# Output of a DFT surrogate for known or invented materials

When Mn₂VS₃ (P6̄m2) is calculated with ML-HSE06, the predicted band gap is 1.87 eV.
When Mn5Ni5B7IO21 (Amm2) is calculated with ML-HSE06, the predicted band gap is 2.78 eV.
We ran ML-HSE06 on Ag2BiF5 (Cmcm) and found that its predicted band gap is 3.99 eV.
We ran ML-HSE06 on Ca₃CrN₄ (Pmn2₁) and found that its predicted band gap is 2.77 eV.
When Sr₂Ho₄BiBSb₁₁ (P4̄m2) is calculated with ML-HSE06 (remark: 4f levels left out), the predicted band gap is 0.00 eV.
We ran ML-HSE06 on La₆SiBiAsSe₃ (P312) and found that its predicted band gap is 0.00 eV.
When BaBi₂Se₄ (R3̄m) is calculated with ML-HSE06 with spin-orbit coupling, the predicted band gap is 0.67 eV.
We ran ML-HSE06 on Li₂YSbSe₄ (P2/m) and found that its predicted band gap is 1.69 eV.
We ran ML-HSE06 on InBr₂Cl (C2) and found that its predicted band gap is 3.91 eV.
When K₄Se₂O₆S₂·3H₂O (C2/c) is calculated with ML-HSE06, the predicted band gap is 4.99 eV.
We ran ML-HSE06 on RuZn(SO₄)₂ (P1̄) and found that its predicted band gap is 3.58 eV.
We ran ML-HSE06 on CaNiSi₄O₁₀ (P4/ncc) and found that its predicted band gap is 5.13 eV.
We ran ML-HSE06 on SrCaFeTaO₆ (P2₁) and found that its predicted band gap is 3.70 eV.
When YbAgF4 (P-6) is calculated with ML-G0W0 with spin-orbit coupling, the predicted band gap is 4.63 eV.
We ran ML-HSE06 on BaBi₂As₂ (R3̄m) and found that its predicted band gap is 0.00 eV.
When MgNi₂Mn₃O₈ (Cmce) is calculated with ML-HSE06, the predicted band gap is 1.77 eV.
When DyVB₄ (Pbam) is calculated with ML-GW (G0W0 from HSE06) (remark: 4f levels left out), the predicted band gap is 0.36 eV.
We ran ML-HSE06 on Ba₃MgGeTe₂ (P4/n) and found that its predicted band gap is 0.79 eV.
We ran ML-HSE06 on NaGeTe2 (P2/c) and found that its predicted band gap is 1.22 eV.
When tetrafluorophosphorane (Pnma) is calculated with ML-HSE06, the predicted band gap is 9.85 eV.
We ran ML-HSE06 on Hf₂Ru₅SiBe₂ (P4/mbm) and found that its predicted band gap is 0.00 eV.
We ran ML-HSE06 on CaNiF₅ (C2/c) and found that its predicted band gap is 3.55 eV.
When CsLiCa₂O₃ (Cm) is calculated with ML-HSE06, the predicted band gap is 4.39 eV.
We ran ML-HSE06 on Rb2LaAcSe4 (P2/m) and found that its predicted band gap is 3.04 eV.